Estimates, from a fitted model

Columns: ML-estimated ε_0; ML-estimated band gap [electron volts]; ML-estimated Young's modulus [GPa]
Nd7ScO12, 18.7, 4.99, 160
Sr3Co2Br10, 7.2, 3.52, 26
SrSn(SiO3)3, 7.3, 6.01, 150
CaAs2H2O7, 8.3, 5.03, 76
CaTi2GeO6, 129, 2.76, 150
Ba2Li4Ta6Fe4O23, 32.9, 2.21, 180
Sr4NdB3O10, 11.0, 5.77, 100
CsGeIO6, 7.1, 3.92, 66
Pr2W3MoO12, 19.7, 1.28, 150
CuPt4I2O8, 10.9, 0.78, 100
Sr4TmCrO8, 17.3, 1.33, 140
ZrSbN3, 35.8, 1.86, 180
BaTi0.69Hf0.31O3, 116, 3.21, 250
BiTeAsSe2, 144, 0.34, 50
Sr5Ta1.7Nb2.3O15, 36.3, 4.05, 170
BaCuO2, 14.4, 1.38, 100
ErIn2As3, 18.7, 0.68, 71
Hf0.9Zr0.1O2, 20.4, 5.53, 260
Ba5Nb2As2O15, 15.6, 3.98, 100
Ca2Ge2CoO7, 12.4, 3.42, 69
Rb3TlZn3F10, 10.8, 6.18, 75
AuVO4, 7.9, 1.83, 56
Rb2Al2O(PO4)2, 5.8, 7.12, 67